Output of a DFT surrogate for known or invented materials.

When the (100) surface of ZnGa2O4 in Fd-3m (from the bulk band edges) is calculated with ML-HSE06 hybrid DFT, the ionization potential is 7.61 eV.
We ran ML-r2SCAN on a learned potential's paths on Cu migration by the vacancy mechanism in RbCuC2 in P42/mmc (charge: 2, path: the easiest) and found that its migration energy barrier is 0.89 eV.
We ran ML-r2SCAN meta-GGA on the (111) orthorhombic MgIr3Sm2 surface in Pnma, orthorhombic and found that its E_vac − EF is 3.18 eV.
When amorphous (HfO2)0.87(SrO)0.093(Al2O3)0.036 is calculated with ML-r2SCAN with HSE06's shift (remark: a learned potential made the glass; this method failed a lab check), the predicted optical gap E_opt from Tauc extrapolation is 5.55 eV.